Neither calculated nor measured, every value below is a machine-learned model's estimate of what the named method would find. Some random noise has been added.

[ML-estimated HSE06] The binding energy (cost of moving the two defects far apart, all species neutral) for an interstitial Mn atom and Ga substituting for Ge on neighbouring sites in germanium is 1.0 eV.
ML-estimated HSE06 predicts the binding energy (energy released when two neutral defects form a neutral pair) for the Li_Ge substitutional defect with the B interstitial as its nearest neighbour in Ge (Fd-3m) to be 3.89 eV.
This section concerns the B_Ge substitutional defect in the first coordination shell of Sn at a site normally held by Ge in germanium, whose pairing energy (isolated neutral defects minus neutral pair, positive if bound) in ML-estimated HSE06 is 0.36 eV.
Q: What is the ML-estimated HSE06 pairing energy (isolated neutral defects minus neutral pair, positive if bound) for Na on a host lattice site and a substitutional Sn atom side by side in Si (Fd-3m)? A: about 0.62 eV.
